Machine-learning estimates, not calculations

ML-estimated DFT-HSE06 gives a Ta–Ag defect pair (Ta(Hf)–Ag(Hf)) in o-HfO₂ (Pca2₁) (remark: shallow levels aren't counted) a (+2/+1) double donor level above the valence band of 0.44 eV.
ML-predicted DFT-r2SCAN predicts that Re migration by the interstitial mechanism in ZrO2 (P42/nmc) (tetragonal, charge +4) has a migration barrier of 2.49 eV.
surrogate DFT-HSE06 predicts that a Nb–Lu defect pair (Nb(Si)–Lu(Si)) in quartz (SiO₂) (P3₂21) has an association energy for neutral defects (positive = bound) of 3.95 eV.
ML-predicted DFT-HSE06 predicts that Ge on Ga's site next to interstitial Ga in wurtzite GaN (P63mc) has an association energy for neutral defects (positive = bound) of 0.37 eV.